Machine-learning estimates, not calculations

Compound  Functional  Remark  Result
Ga (010)/B-terminated HfB2 (0001) (aluminium diboride structure) interface  ML-estimated r2SCAN+rVV10  this method has passed no lab check, and failed one on pairs that react  interface separation energy 2.99 J m-2
Im-3m Nb(110) on Fm-3m DyH2(111)  ML-estimated r2SCAN+rVV10  -  work of separation per unit area 2.3 J m-2
Fd-3m LaNi2(100) on Fd-3m MgSc2S4(100)  ML-estimated r2SCAN+rVV10  this method failed a lab check: work of separation  work of separation per unit area 1.98 J m-2
Sn (101)/CuAl2 (101)  ML-estimated r2SCAN+rVV10  -  work of separation per unit area 1.49 J m-2